Estimated by a model fitted to DFT

Pd₃S(111) covered by Ac(111) by ML-estimated r2SCAN+rVV10 → work of separation 3.49 J/m²
Pd₃S(110) covered by NbC(100) by ML-estimated r2SCAN+rVV10 → work of separation 2.18 J/m²
Cs₂TeBr₆(111) covered by Pd(110) by ML-estimated r2SCAN+rVV10 (remark: this method failed a lab check: work of separation) → work of separation 0.78 J/m²
Ti₅Se₄(110) covered by ZrPtGe(100) by ML-estimated r2SCAN+rVV10 → work of separation 2.01 J/m²
DyH₂(110) covered by TbHg(111) by ML-estimated r2SCAN+rVV10 → work of separation 1.59 J/m²
Cu₂ZnGeSe₄(001) covered by LiBr(100) by ML-estimated r2SCAN+rVV10 → work of separation 0.46 J/m²
PbF₂(111)–Pt₃Sn(111) interface by ML-estimated r2SCAN+rVV10 (remark: this method failed a lab check: a work of adhesion's change between two substrates) → work of separation 0.73 J/m²
SrBiO₃(010) covered by NbO(110) by ML-estimated r2SCAN+rVV10 (remark: this method failed a lab check: work of separation) → work of separation 3.64 J/m²
Pb₃O₄(100) covered by cubic ZrO₂(110) by ML-estimated r2SCAN+rVV10 → work of separation 1.04 J/m²
LaGaO₃(110) covered by ScAl₃(111) by ML-estimated r2SCAN+rVV10 (remark: this method failed a lab check: work of separation) → work of separation 1.38 J/m²
Pnnm FeAs2(001) on I41/amd TbVO4(110) by ML-estimated r2SCAN+rVV10 → work of separation 1.01 J/m²
Im-3m W(110) on Pnma Nb2C(011) by ML-estimated r2SCAN+rVV10 → work of separation 3.77 J/m²
CaZrO₃(001)–Na(110) interface by ML-estimated r2SCAN+rVV10 (remark: this method failed a lab check: a work of adhesion's change between two substrates) → work of separation 0.62 J/m²
Ca₄Sb₂O(001) covered by MnF₂(100) by ML-estimated r2SCAN+rVV10 → work of separation 0.89 J/m²
P63/mmc Ru2B3(10-12) on Pm-3m LiTl(110) by ML-estimated r2SCAN+rVV10 → work of separation 2.48 J/m²
NdGa₂(101̄2) covered by MnGa(001) by ML-estimated r2SCAN+rVV10 → work of separation 2.73 J/m²
CuAl₂(211) covered by Ir(110) by ML-estimated r2SCAN+rVV10 → work of separation 5.42 J/m²
AlInN₂(110) [wurtzite (10-10)] covered by Cu₃Al(001) by ML-estimated r2SCAN+rVV10 (remark: this method failed a lab check: work of separation) → work of separation 1.93 J/m²
Ga₄GeO₈(201̄) covered by Li₃Sb(111) by ML-estimated r2SCAN+rVV10 → work of separation 1.05 J/m²
I4/mmm TiAl3(001) on Fm-3m Ni(111) by ML-estimated r2SCAN+rVV10 → work of separation 4.45 J/m²
ZnV₂O₆(201) covered by LaScO₃(111) by ML-estimated r2SCAN+rVV10 → work of separation 1.86 J/m²
C2/m CoGe(001) on Fm-3m YH2(111) by ML-estimated r2SCAN+rVV10 → work of separation 2.43 J/m²
orthorhombic SrZrO₃(101) covered by orthorhombic CsPbBr₃(010) by ML-estimated r2SCAN+rVV10 → work of separation 0.99 J/m²
IrSi(011) covered by NdHg(100) by ML-estimated r2SCAN+rVV10 → work of separation 3.25 J/m²